# Output of a DFT surrogate for possibly hypothetical materials

Crystal  Symmetry  System  Theory  Remark  Result
Si1−xGex (x = 0.96875)/InxAl1−xAs (x = 0.5) heterostructure, coherently strained to (001)-oriented In0.375Al0.625As  -  -  ML-HSE06+SOC  this method failed a lab check  electron barrier from the first layer into the second 0.29 eV
Be2Rh2Pd  P4/mbm  -  ML-r²SCAN  -  plasma frequency 4.95 eV
NiTe2Zr2  P-3m1, No. 164  -  ML-r2SCAN+rVV10  -  predicted band gap 0.00 eV
amorphous Si84Sr9Mg7 oxide  -  -  ML-HSE06  a learned potential made the glass  predicted gap with tail states 5.59 eV
Hf4PdC2  Cmcm  -  ML-r²SCAN  -  mean linear thermal expansion at 300 K 6.6 ppm/K
cubic Pd (100) contact on rhombohedral MoS2 (0001)  -  -  ML-r2SCAN+rVV10 with HSE06 band edges  this method failed a lab check  electron barrier 0.73 eV
Al16Nd7O48Th2Y7  Pm, No. 6  -  ML-r²SCAN  -  hole mass 6.3 m_e
Cd (0001)/cubic perovskite-structured KMgF3 (110)  -  -  ML-r2SCAN+rVV10  this method failed a lab check  work of separation 0.36 J/m²
Sb  Fm-3m, No. 225  isolated W impurity  ML-r²SCAN  -  heat of solution from its element 2.71 eV
amorphous Ta57Ge28Y15 oxynitride with 43% N  -  -  ML-r2SCAN with HSE06's shift  a learned potential made the glass; this method failed a lab check  predicted Tauc gap 3.37 eV
Sr2Cu4Al5  Fmmm  -  ML-r²SCAN  -  plasma frequency 3.89 eV
Ce2O2Se  P-3m1, No. 164  -  ML-r²SCAN  without LO-TO splitting  top optical phonon 400 cm-1
Bi in Ta at 600 K  -  -  ML-r²SCAN  -  free energy of segregation to grain boundaries -0.74 eV
FeOBr  Pca21  (010) surface  ML-r2SCAN+rVV10  -  ionization energy 7.01 eV
F2Mg  Pa-3, No. 205  -  ML-r2SCAN and r2SCAN+rVV10  -  static permittivity 6.8
a-Si–Hf–O–N (25.5 at.% Si, 9.9 at.% Hf, 51.6 at.% O and 12.9 at.% N)  -  -  ML-r2SCAN+rVV10  a learned potential made the glass  Young's modulus 103 GPa